Neural-network predictions for possibly hypothetical materials (not first-principles results):

Formula  Theory  Remark  Hole barrier from the first layer into the second [eV]
junction between GaAs and In$_{0.6875}$Ga$_{0.3125}$As$_{0.25}$P$_{0.75}$ on GaAs(110)  ML-HSE06 with spin–orbit coupling  this method failed a lab check  0.15
GaAs/Al0.5625Ga0.4375As on InP(001)  ML-HSE06 with spin–orbit coupling  this method failed a lab check  0.32
junction between AlGaSb (Al content 12.5%) and In$_{0.625}$Ga$_{0.375}$As$_{0.4375}$Sb$_{0.5625}$ on InP$_{0.75}$Sb$_{0.25}$(001)  ML-HSE06 with spin–orbit coupling  this method failed a lab check  0.10
junction between InAlP (In content 68.75%) and AlGaSb (Al content 25%) on In$_{0.25}$Ga$_{0.75}$Sb(001)  ML-HSE06 with spin–orbit coupling  this method failed a lab check  -0.67
junction between In$_{0.75}$Ga$_{0.25}$As$_{0.8125}$Sb$_{0.1875}$ and InAlSb (In content 87.5%) on InAs(001)  ML-HSE06 with spin–orbit coupling  this method failed a lab check  -0.64
In0.625Al0.375As0.9375Sb0.0625/Cd0.625Mg0.375Se on InP(001)  ML-HSE06 with spin–orbit coupling  this method failed a lab check  1.07
junction between GaAsSb (Sb content 43.75%) and Al$_{0.8125}$Ga$_{0.1875}$P$_{0.25}$Sb$_{0.75}$ on InAs(110)  ML-HSE06 with spin–orbit coupling  this method failed a lab check  0.28
In0.3125Ga0.6875As0.25Sb0.75/AlAs0.25P0.3125Sb0.4375 on InP(001)  ML-HSE06 with spin–orbit coupling  this method failed a lab check  0.91
Zn0.3125Mg0.6875S/ZnS on GaP0.9375Sb0.0625(110)  ML-HSE06 with spin–orbit coupling  this method failed a lab check  -0.67
junction between AlGaAs (Al content 12.5%) and AlAs on AlAs$_{0.77}$Sb$_{0.23}$(110)  ML-HSE06 with spin–orbit coupling  this method failed a lab check  0.51
junction between InGaAs (In content 68.75%) and InAsP (P content 50%) on InP(001)  ML-HSE06 with spin–orbit coupling  this method failed a lab check  0.18
junction between AlGaN (Al content 81.25%) and InAlN (In content 6.25%) on GaN(0001)  ML-HSE06 with spin–orbit coupling  this method failed a lab check  0.08
junction between AlAsSb (Sb content 31.25%) and AlP on ZnTe(001)  ML-HSE06 with spin–orbit coupling  this method failed a lab check  0.47
junction between CdZnO (Cd content 12.5%) and AlGaN (Al content 43.75%) on ZnO(10$\bar{1}$0)  ML-HSE06 with spin–orbit coupling  this method failed a lab check  0.29
In0.3125Ga0.6875P/GaP on Ge(110)  ML-HSE06 with spin–orbit coupling  this method failed a lab check  -0.09
Si/Si0.15625Ge0.84375 on Si(001)  ML-HSE06 with spin–orbit coupling  this method failed a lab check  -0.88